| crystal | space group | case | functional | remark | result |
|---|---|---|---|---|---|
| Al₄Zn₃ | P6/mmm, hexagonal | - | ML-r²SCAN | - | E_form 0.07 eV atom⁻¹ |
| LaPt5 on InP(110) | - | - | ML-r2SCAN with HSE06 band edges | this method failed a lab check | n-type barrier height 0.35 eV |
| CaSn4Se6 | P1 | Ca vacancy, in the growth that favours it most | ML-r2SCAN+rVV10 with HSE06 band edges | further charges may be stable | defect formation enthalpy with the Fermi energy at midgap 0.24 eV |
| Ca₂TiSnSi₂O₁₀ | P1̄, triclinic | substitutional Li impurity at the Ca site | ML-DD-RSH-CAM | further charges may be stable | (+/0) level relative to the valence band maximum 1.53 eV |
| Na₅Gd₄Si₄O₁₆F | I4̄, tetragonal | substitutional Al impurity at the Si site | ML-r2SCAN with HSE06 band edges | further charges may be stable | (0/−) level relative to the valence band maximum 1.26 eV |
| amorphous Al56Zr35Hf9 oxide | - | - | ML-r²SCAN | a learned potential made the glass | εs 14.9 |
| Ga₁₂Te₃MoAs₁₃ | C2/m, monoclinic | - | ML-r²SCAN | - | estimated VBM–CBM gap 0.04 eV |
| In2AlB2 | Cmmm | - | ML-r²SCAN | without LO-TO splitting | ω_max(Γ) 907 cm⁻¹ |
| HoRh(100) contact to monoclinic HfZrO₄(001) [ferroelectric hafnia (100)] | - | - | ML-r2SCAN+rVV10 with HSE06 band edges | this method failed a lab check; 4f levels left out | n-type barrier height 1.18 eV |
| Ta2Ru5P | Pbam | (111) surface | ML-r²SCAN | - | work function Φ 4.45 eV |
| crystalline RhRu/ZrO₂ interface, with 4.5 O/nm² at the interface | - | - | ML-r²SCAN | a learned potential made the glass | work of separation W_sep without relaxation 1.86 J/m2 |
| layered perovskite K₂MgF₄ (110) surface | - | from the bulk band edges | ML-r²SCAN | - | E_vac − E_VBM 8.53 eV |
| La₂GdYSe₆ | I4₁/a, tetragonal | - | ML-r²SCAN | without LO-TO splitting | ω_max(Γ) 200 cm⁻¹ |
| Pt3Sn(111) on HfO2(001) (baddeleyite structure) | - | - | ML-r2SCAN+rVV10 | this method failed a lab check | ideal work of separation 1.14 J/m2 |
| Ta | Im-3m | dilute Ir solute | ML-r²SCAN | - | ΔH_sol (elemental solute reference) -1.91 eV |
| TaTi₂N₃ | P3̄m1, trigonal | - | ML-r2SCAN, quasi-harmonic to first order | - | average linear CTE at 300 K (r2SCAN) 7.5 10⁻⁶/K |
| Ni₂PSi | P6̄m2, hexagonal | - | ML-r²SCAN | - | incompressibility 183 GPa |
| UO₂F₂(0001) covered by GdGaO₃(100) | - | - | ML-r2SCAN+rVV10 with HSE06 band edges | 4f levels left out | band offset VBM(GdGaO₃) − VBM(UO₂F₂) 1.64 eV |
| Pt(111) coating on Sn-terminated Zr₂SnC(0001) (211 MAX type) | - | - | ML-r2SCAN+rVV10 | this method failed a lab check | ideal work of separation 3.75 J/m2 |
| CaRh₂Zn₉ | I4₁/amd, tetragonal | - | ML-r²SCAN | - | estimated VBM–CBM gap 0.00 eV |
| Mg₃CrN₄ | Pmn2₁, orthorhombic | substitutional Co impurity at the Mg site | ML-r2SCAN with HSE06 band edges | further charges may be stable | (+/0) level relative to the valence band maximum 1.19 eV |
| Ni(111) coating on Ga₂O₃(011̄2) (corundum structure) | - | - | ML-r2SCAN+rVV10 with HSE06 band edges | - | n-type barrier height 1.51 eV |
| amorphous Ag57Al32B11 oxide | - | - | ML-r²SCAN | a learned potential made the glass | εs 11.9 |
| Ca₃MgSe₄ | P4/mmm, tetragonal | Ca vacancy defect | ML-r2SCAN with HSE06 band edges | further charges may be stable | (0/−) level relative to the valence band maximum 0.51 eV |
| GaCu₃Ge₂P₂Pd₁₂ | I4mm, tetragonal | - | ML-r²SCAN | - | ħω_p 3.74 eV |
| LiGeNbO5 | Pnma | (102) surface | ML-r²SCAN | - | energy of hydrogen adsorption with the regularized-restored SCAN (r²SCAN) functional -0.31 eV |
| C₆H₂₄Ge₄O₈ | P1̄, triclinic | - | ML-r2SCAN+rVV10 | - | hole effective mass mh* 8.9 m₀ |
| ordered BeTe₀.₂S₀.₈ | C2/m, monoclinic | - | ML-r2SCAN+rVV10 | - | hole effective mass mh* 0.60 m₀ |
| Pt₂TiSi | P6₃/mmc, hexagonal | - | ML-r²SCAN | - | estimated VBM–CBM gap 0.00 eV |
| LaCu₂(101̄1) grown on Au(100), fit 2 | - | - | ML-r2SCAN+rVV10 | this method failed a lab check | ideal work of separation 2.83 J/m2 |
| LaPd₃P₂ | C2/m, monoclinic | - | ML-r²SCAN | - | estimated VBM–CBM gap 0.00 eV |
| PtS | P4₂/mmc, tetragonal | substitutional N impurity at the S site, optimal growth conditions for forming the defect | ML-r2SCAN with HSE06 band edges | further charges may be stable | defect formation enthalpy with the Fermi energy at midgap 3.07 eV |